Neural-network predictions for possibly hypothetical materials (not simulated directly)

compound	space group	theory	average electron effective mass [m₀]
Ba10H11N3O4	P-1	ML-r2SCAN+rVV10	1.8
Mg2TcAsO6	#81	ML-r2SCAN+U	3
CsPbYI6	P312	ML-r2SCAN+rVV10	2.6
RbPbAs	Fdd2	ML-r2SCAN+rVV10	0.4
Cs2CuAsO4	#11	ML-r²SCAN	0.6
Cs2Hg2ZnTe4	Ibam	ML-r2SCAN+rVV10	0.3
CaCeTiGe2O9	#8	ML-r²SCAN	41
MgHfN2	#62	ML-r²SCAN	0.5